Surrogate-model predictions

formula, symmetry, case, functional, remark, result
NiSi, Pnma, "F_Si with a neighbouring V_Si, orthorhombic", surrogate r2SCAN, -, migration barrier 1.48 eV
BN, F-43m, "interstitial Br atoms carrying total charge +1, zinc-blende", ML-predicted HSE06, -, hopping barrier for long-range diffusion 2.88 eV
β-Ga2O3, -, Mo_Ga-Ti_Ga pair, estimated HSE06, shallow levels aren't counted, +4/+3 level below the conduction band minimum 3.14 eV
germanium, -, Se on Ge's site next to Si on Ge's site, ML-HSE06, shallow levels aren't counted, ε(+2/+1) above the valence band maximum 0.7 eV
TiO2, P42/mnm, "vanadium migration by the interstitial mechanism, rutile, charge +3", ML-estimated DFT (r2SCAN), -, migration barrier 1.01 eV
α-SnO, P4/nmm, nearest-neighbour pair of I on the O sublattice and a vacancy left by a missing Sn atom, ML-HSE06, -, binding energy of the pair in charge state -1 1.79 eV
4H-SiC, -, nearest-neighbor pair of a vacancy on the Si site and a Pd atom occupying a Si site, ML-predicted HSE06, shallow levels aren't counted, location of ε(-3/-4) above the valence band edge 3.1 eV
diamond cubic Si, Fd-3m, complex of Sn at a Si site and a K_i interstitial, surrogate HSE06, -, energy gain upon Sn_Si(0) + K_i(+1) → Sn_Si–K_i(+1) 0.1 eV